# Output of a DFT surrogate for materials that may not exist

compound	space group	method	result
tetragonal Ca1 Ge2 Ni4 Sb1	P4/mmm, #123	ML-r2SCAN	cohesive energy 4.21 eV/atom
monoclinic calcium yttrium nitride (CaY₄N₄)	P2₁/m, #11	ML-r2SCAN	rms Fermi velocity 4.36 ×10⁵ m/s